Values estimated by a neural network for materials that may not exist:

Pb3Mn2TiO9 (P3m1), (11-20) surface by ML-r²SCAN -> surface formation energy 0.9 J m⁻²
magnesium telluride (10$\bar{1}$0) (P6$_3$mc)/cadmium sulfide (100) (F$\bar{4}$3m) interface by ML-r2SCAN+rVV10 with HSE06 band edges -> VBO (MgTe relative to CdS) 0.6 eV